Estimates for ideal, clean interfaces

Fdd2 Au$_2$O$_3$(010)/R$\bar{3}$m KDyS$_2$(0001); ML-predicted r2SCAN+rVV10; work of separation (WoS) 0.82 J/m2
I4/mcm Pt$_3$Ge(112)/R$\bar{3}$c LaCuO$_3$(11$\bar{2}$0); ML-predicted r2SCAN+rVV10; work of separation (WoS) 2.35 J/m2
Be(0001)/thortveitite-type Y$_2$Si$_2$O$_7$(111); ML-predicted r2SCAN+rVV10 (remark: this method failed a lab check: a work of adhesion's change between two substrates); interfacial cleavage energy 0.87 J/m2
I4/mcm Cr5B3(112) on P6/mmm NdGa2(10-11); ML-predicted r2SCAN+rVV10; work of separation (WoS) 3.54 J/m2